A machine-learned model estimated all of the following values to approximate the stated functional; they are not calculations or measurements. Some random noise has been added.

The predicted Eb (neutral pair from neutral constituents, positive = bound) for a hafnium–gold defect pair (Hf_Si–Auᵢ) in diamond cubic Si, using ML-estimated HSE06, is 2.64 eV.
The ML-estimated HSE06 number for the E_bind for neutral pair from neutral constituents (positive = bound) of N-site Sb paired with B-site Ta in BN (F-43m, cubic) is -0.9 eV.
This section concerns the Rh(111)/PdCoO2(01-12) stack with boron at 11.6 atoms per nm² between the layers (remark: not checked against measurements), whose film-substrate work of separation (including relaxation, with the impurity remaining on the surface where it is more stable) in ML-estimated r2SCAN is 2.43 J/m2.
The dopant segregation energy obtained with ML-estimated r2SCAN for an interface between YCu5 and Si(110) containing the iron interstitial (remark: an idealized interface) is -2.24 eV.
Density functional theory with ML-estimated HSE06 puts the binding energy (neutral defects, positive if bound) for the Sc_{i}–Hf_{i} complex in magnesium oxide at 3.5 eV.
Checked the ML-estimated HSE06 binding energy (positive if they attract) (between neutral defects) for a pair made of W at an interstitial site and substitutional Sb on the O site in tetragonal GeO2 and got 1.00 eV.
For Pd(001) on SnO2(110) with a sheet density of 9.3e14 titanium atoms per cm² between them (remark: this method failed a lab check: a work of adhesion's change between two substrates), we find the ML-estimated r2SCAN+rVV10 work of separation to be 3.02 J/m2.
With exchange and correlation described by ML-estimated HSE06, the binding energy (positive if they attract) (between neutral defects) for a Bi_{O}-Cl_{O} pair in anatase TiO2 is 2.8 eV.
The value we adopt for the ML-estimated HSE06 neutral complex binding energy of substitutional cadmium on the W site next to titanium at a site normally held by W in ML WSe2 is 1.14 eV.
With ML-estimated HSE06, the binding energy (positive if they attract) (between neutral defects) for the Ru(Si)–S(Si) pair in zinc-blende SiGe (F-43m, No. 216, ordered alloy phase) is 1.4 eV.
Here the binding energy of the complex for neutral defects (positive means attraction) for Cd on Hf's site next to S on O's site in HfO2 (Pca21) is given by ML-estimated HSE06 as about 1.2 eV.
[ML-estimated HSE06] The E_bind (positive means attraction) for neutral pair from neutral constituents for Te on As's site next to interstitial H in zinc-blende AlAs (F-43m) is 0.4 eV.
Using ML-estimated HSE06, we find that the binding energy (positive if they attract) (between neutral defects) for the As_In-Al_i associate in IGZO (InGaZnO4) (P2/m, No. 10, ordered alloy structure) is about 2.0 eV.
Based on ML-estimated HSE06, the pairing energy (isolated defects minus complex) for neutral defects for La on Si's site next to interstitial H in diamond cubic Si (Fd-3m) is estimated at 2.3 eV.
Note that the ML-estimated r2SCAN+rVV10 separation energy per unit area (after relaxation, impurity kept on the side that minimizes the energy) for TiAl(101) on Al-ended Ti2AlN(0001) with 3.7e14 carbon atoms per square centimetre trapped beneath the film (remark: this method has passed no lab check, and failed one on pairs that react) is 3.1 J/m2.
